Learned estimates of DFT results for known or invented materials (not calculations):

Formula, Symmetry, System, Functional, Heat of solution from its element [eV]
Cu, -, Nb in dilute solid solution, ML-r²SCAN, 1.32
bcc Ta, -, Mg in dilute solid solution, ML-r²SCAN, 1.17
Te, Fm-3m, Co in dilute solid solution, ML-r²SCAN, 0.04
Mo, -, Co in dilute solid solution, ML-r²SCAN, 0.89
Rh, -, Sb in dilute solid solution, ML-r²SCAN, -0.50
Al, P63/mmc, W in dilute solid solution, ML-r²SCAN, 0.09
Sc, P63/mmc, Ni in dilute solid solution, ML-r²SCAN, 0.14
La, P63/mmc, dilute Ag solute, ML-r²SCAN, -0.03
Au, -, Zn in dilute solid solution, ML-r²SCAN, -0.53
Ir, Fm-3m, dilute In solute, ML-r²SCAN, 0.51
C, P63/mmc, dilute substitutional boron dopant (BC), ML-r²SCAN+rVV10, 1.04
Mn, Fm-3m, Zn in dilute solid solution, ML-r²SCAN, -0.20
Pt, P63/mmc, Ti in dilute solid solution, ML-r²SCAN, -4.04
Sb, R-3m, dilute Sc solute, ML-r²SCAN+rVV10, -0.68